Estimates, from a fitted model

Each compound, then its ML-estimated bulk modulus [GPa]
europium telluride Eu2Te3 | 42.0
Ce-In compound CeIn2 | 60
sodium zinc oxide Na2ZnO4 [P-62m, No. 189] | 54
Yb2Zr2O7 | 182
manganese niobium lead oxide MnNb2Pb3O9 | 108
Ba2Cu3N3O3Sm [P4/mmm, No. 123] | 82
ZrP2O5.6S1.4 | 60
V-Cr compound V0.92Cr0.08 | 170
Ge2LaN4Na | 122
As2CaCdO9P [Pnma, No. 62] | 78
Na0.01Pb0.99BiO2Cl | 52
Er2Ge4CN6 | 120
indium tantalum niobium telluride In0.539Ta0.15Nb2.85Te4 | 74
magnesium cobalt bismuth sulfide Mg2Co3Bi6S14 | 45.4
neodymium indium nitride Nd6In5N8 | 102
lutetium hydride LuH4 | 73
manganese niobium chromium oxide Mn3Nb2CrO9 | 166
CaFeGe2O6 | 108
barium gallium tantalum telluride Ba2GaTaTe6 | 32.0
AlAu2N4O4 [C2/c, No. 15] | 30.5
barium calcium nitride Ba0.75Ca0.25N6 | 38.8
Zr0.03Ta2.97Ge0.9 | 202
EuFe4As4Se | 64
magnesium arsenide Mg6As7 | 53